Rough figures, taken from calculations and perturbed at random

Task: estimate the approximate r2SCAN result for interstitial Sn atoms, q = 0 in Ge (diamond-cubic) (remark: The lowest form's or the saddle's largest moves, in the smaller cell and then in HSE06, add up to over 0.8 Å, so HSE06's value is less sure).
Answer: migration barrier (in all three dimensions) 0.8 eV

Task: estimate the approximate r2SCAN result for B atom at an interstitial site, q = +1 in 4H-SiC.
Answer: migration energy (within the (0 0 1) plane) 1.33 eV

Task: estimate the approximate r2SCAN result for the 0 state of interstitial Co atoms in BAs (zinc-blende, unpaired electrons: 1).
Answer: activation energy for migration (in all three dimensions) 1.74 eV

Task: estimate the approximate r2SCAN result for vacancy-mediated Ag_Al (V_Al partner) in fcc Al.
Answer: long-range migration barrier (in all three dimensions) 0.99 eV